Estimated by a model fitted to DFT

TaN(10-11) (P-6m2) with a tetragonal TaO<sub>2</sub>(110) overlayer; ML-predicted r2SCAN+rVV10; work of separation: 2.95 J/m²
hexagonal Zr<sub>5</sub>Si<sub>3</sub>(10-10) with a cubic Ti<sub>3</sub>AlN(110) overlayer; ML-predicted r2SCAN+rVV10; work of separation: 4.28 J/m²
Pm-3m TiRu(100) on Fm-3m Mg2Ge(110); ML-predicted r2SCAN+rVV10 (remark: this method failed a lab check: work of separation); work of separation: 2.9 J/m²
orthorhombic Ca<sub>2</sub>GeO<sub>4</sub>(100) with a cubic Nb<sub>3</sub>Au(100) overlayer; ML-predicted r2SCAN+rVV10 (remark: this method failed a lab check: work of separation); work of separation: 1.55 J/m²
cubic CaF<sub>2</sub>(110) with an orthorhombic YSi(010) overlayer; ML-predicted r2SCAN+rVV10 (remark: this method failed a lab check: work of separation); work of separation: 1.1 J/m²
Pbcn FeAl3Si2(001) on Fm-3m Ir(100); ML-predicted r2SCAN+rVV10; work of separation: 5.51 J/m²
rhombohedral LiPb(11-20) with a tetragonal CoSn<sub>2</sub>(101) overlayer; ML-predicted r2SCAN+rVV10; work of separation: 1.05 J/m²
monoclinic CuAl(11-2) with an orthorhombic Hf<sub>3</sub>AlN(010) overlayer; ML-predicted r2SCAN+rVV10; work of separation: 3.92 J/m²
RhSi(001) (FeSi structure) with a Ni(111) overlayer; ML-predicted r2SCAN+rVV10 (remark: this method has passed no lab check, and failed one on pairs that react); work of separation: 3.64 J/m²
Si<sub>3</sub>N<sub>4</sub>(10−10) (β-silicon nitride structure) with a Zn(0001) overlayer; ML-predicted r2SCAN+rVV10 (remark: this method failed its lab check); work of separation: 0.97 J/m²
TiO<sub>2</sub>(001) (anatase structure) with a Ta(110) overlayer; ML-predicted r2SCAN+rVV10 (remark: this method failed a lab check: a work of adhesion's change between two substrates); work of separation: 2.7 J/m²
Pm-3m HoMg(100) on P63/mmc Ti3SiC2(0001); ML-predicted r2SCAN+rVV10; work of separation: 3.54 J/m²